ML estimates for known or invented materials (not first-principles results)

[ML-HSE] CaZrGeO5 (P-1), Al on Zr's site (remark: further charges may be stable): acceptor level (0/-) above Ev = 1.34 eV
[ML-r²SCAN and r²SCAN+rVV10] orthorhombic RbSrVS4 (Pnma, #62): electronic dielectric constant = 4.78
[ML-r²SCAN+rVV10] monoclinic InGaS2 (P2/m, #10), at a temperature of 300 K: isotope-pure lattice thermal conductivity (LTC) = 8.2 W m⁻¹ K⁻¹
[ML-RPBE] orthorhombic Tm6Cu2Al (Immm, #71), (001) slab: ΔE_N (RPBE) = -2.81 eV
[ML-r²SCAN+rVV10 with HSE06 band edges] trigonal CaIr2P2(10-10) covered by TaN(10-10) (P-6m2) (remark: this method failed a lab check): ΦBn = 0.44 eV
[ML-r²SCAN with HSE06 band edges] film of YRh on Si(001), with Pd segregation (remark: this method failed a lab check): ΦBn = 0.36 eV
[ML-r²SCAN] rhombohedral CdIn4As4Se (R3m, #160): effective mass of electrons = 0.050 m_0
[ML-HSE] cubic ZnBe3Te4 (P-43m, #215), N dopant on a Te site (NTe) (remark: further charges may be stable): acceptor level (0/-) above Ev = 0.08 eV
[ML-HSE06+SOC] In0.375Al0.625As0.5625P0.4375/Hg0.0625Zn0.9375S0.0625Se0.9375 (substrate: AlAs0.5P0.5(110)) (remark: this method failed a lab check): Ev(In0.375Al0.625As0.5625P0.4375) - Ev(Hg0.0625Zn0.9375S0.0625Se0.9375) = 0.51 eV
[ML-r²SCAN with HSE06 band edges] film of ZrPt3 on InAlAs2(110) (remark: this method failed a lab check): ΦBn = 0.54 eV
[ML-r²SCAN] a-FeAlGeB (atomic ratio Fe:Al:Ge:B = 52:37:4:7) (remark: a learned potential made the glass): density (d) = 5.58 g/cm³
[ML-r²SCAN+rVV10] cubic Co2FeAl(100)/cubic SiGe(110) interface (remark: this method failed a lab check): work of separation = 3.98 J/m^2
[ML-r²SCAN] tetragonal K3Ba2Cl2F5 (I4/mmm, #139): formation energy from the elements = -3.32 eV per atom
[ML-r²SCAN with HSE06 band edges] CrPt3 on GaN(0001) (remark: this method failed a lab check): ΦBn = 1.48 eV
[ML-r²SCAN with hybrid band edges] amorphous Ba0.7Y0.3O1.15 on a GaN substrate (remark: a learned potential made the glass; this method failed a lab check): Ec(Ba0.7Y0.3O1.15) - Ec(GaN) = 1.04 eV
[an ML model of the study of a defect (r²SCAN, against HSE06's band edges)] cubic Tl4PbU3O12 (Im-3m, #229), N dopant on an O site (NO) (remark: further charges may be stable): defect formation energy for a midgap Fermi level, minimized over the allowed atomic chemical potentials = 3.38 eV
[ML-r²SCAN with hybrid band edges] amorphous Zn2Ga2O5 on a GaN substrate (remark: a learned potential made the glass; this method failed a lab check): Ec(Zn2Ga2O5) - Ec(GaN) = -0.01 eV
[ML-r²SCAN] tetragonal CaYMg14 (P4/mmm, #123): bulk modulus B = 37.0 GPa
[ML-r²SCAN] GdZr3N4 (P63/mmc): formation energy from the elements = -1.90 eV per atom
[ML-r²SCAN] a-WNbTaY (atomic ratio W:Nb:Ta:Y = 61:29:7:3) (remark: a learned potential made the glass): density (d) = 14.68 g/cm³
[ML-r²SCAN+rVV10] monoclinic TlZrF5 (P2_1/c, #14) (remark: without LO-TO splitting): maximum zone-center phonon frequency (no LO-TO splitting) = 606 cm⁻¹
[ML-r²SCAN+rVV10] tetragonal W5Au4 (I4/m, #87): modulus of rigidity = 78 GPa
[ML-r²SCAN0] triclinic NaCaAs (P1, #1): electronic dielectric constant = 6.43
[ML-r²SCAN] triclinic K2NaNi3O6 (P-1, #2): formation energy from the elements = -1.34 eV per atom
[ML-r²SCAN+rVV10] melt-quenched amorphous La–Zr–O–N (33.6 at.% La, 6.9 at.% Zr, 50 at.% O and 9.5 at.% N) (remark: a learned potential made the glass): density (d) = 6.05 g/cm³
[ML-r²SCAN] amorphous Si47Al25La14Mg14 oxide (remark: a learned potential made the glass): formation energy per atom = -3.10 eV per atom
[ML-r²SCAN] melt-quenched amorphous Zn–Si–O–N (23.8 at.% Zn, 20.3 at.% Si, 39.2 at.% O and 16.8 at.% N) (remark: a learned potential made the glass): dielectric constant κ (static) = 9.3
[ML-r²SCAN with hybrid band edges] amorphous Hf0.9B0.1O1.95 on a 4H-SiC substrate (remark: a learned potential made the glass; this method failed a lab check): Ec(Hf0.9B0.1O1.95) - Ec(4H-SiC) = 1.00 eV
[ML-r²SCAN] orthorhombic Zn2Cd4Si2GeO12 (Cmc2_1, #36): low-frequency dielectric constant = 10.9
[ML-r²SCAN+rVV10 and HSE06] triclinic RbV2F12 (P-1, #2): low-frequency dielectric constant = 6.08
[ML-HSE06+SOC] In0.5Al0.5As/In0.1875Al0.8125As0.4375Sb0.5625 (substrate: InP(001)) (remark: this method failed a lab check): Ev(In0.5Al0.5As) - Ev(In0.1875Al0.8125As0.4375Sb0.5625) = -0.48 eV
[ML-r²SCAN+rVV10] triclinic K4MgP14 (P1, #1), at a temperature of 300 K: isotope-pure lattice thermal conductivity (LTC) = 0.35 W m⁻¹ K⁻¹